Estimates, from a fitted model

# ML-estimated fundamental gap [eV]; ML-estimated formation enthalpy [eV/atom]; ML-estimated Young modulus [GPa]; ML-estimated highest optical phonon frequency [cm⁻¹]
Zr2Al2Cd4S11: 2.4, -1.25, 65, 474
AgY(TeO3)2: 3.4, -1.74, 69, 762
Hg0.922Cd0.08Te0.97Sb0.028: 0.32, -0.18, 36.7, 157
AlSbTe0.3: 1.2, -0.32, 65, 345
LiCdSb: 0.62, -0.44, 59, 231
TmTlNi2Se4: 0.61, -0.86, 60, 243
KSnAuTe0.04S2.96: 2.2, -0.66, 24.3, 373
CsSmSnSe4: 2.0, -1.34, 29.3, 248
BaTa1.96Nb0.04V2O11: 2.4, -2.89, 100, 1017
SmCeS3: 1.3, -2.38, 91, 300
Al0.9Mn0.1N: 5.1, -1.56, 278, 826
Sn0.52Ge0.48S: 1.4, -0.46, 48.4, 315
SrSc2Cd2GeS8: 2.5, -1.43, 65, 411
Na3Nb2CuSe11.7S0.3: 1.3, -0.71, 30.7, 345
VSI: 1.3, -0.91, 44.3, 394
Ba0.99Sn0.01Te2: 1.2, -1.36, 42.3, 171
Sr0.08Ba0.92Ga2GeS6: 3.3, -1.17, 58, 439
Mg2GeS4 (space group R-3): 3.2, -1.18, 76, 440
KYCdSe3: 2.6, -1.54, 43.1, 219
K3Ga2.85Al0.15Ge7Se20: 2.3, -0.66, 35.5, 347
GaH6C2SeBr3: 3.2, -0.32, 12.1, 2850
CsSb0.25Re0.75S2O8: 2.0, -1.66, 35.1, 1268
BaV2O10: 2.2, -1.84, 34.8, 1051
TeBi2S6: 1.0, -0.20, 42.0, 390
Fe(BrO3)3 (space group P63): 2.4, -0.27, 44.1, 892
LaO3Sc0.25Y0.75: 5.5, -3.86, 185, 645
Bi0.95ErNiSb0.05: 0.04, -0.73, 128, 177
K0.75Rb0.25AsSe2: 1.8, -0.67, 21.9, 279
CrH3O4: 2.2, -1.29, 39.0, 2901
Ba2ZnS2.4O0.6 (space group Pnma): 3.3, -2.10, 72, 479
Cd0.94Cu0.06S: 2.3, -0.72, 50, 300
Rb3BiNb2Se11: 1.3, -0.81, 26.0, 311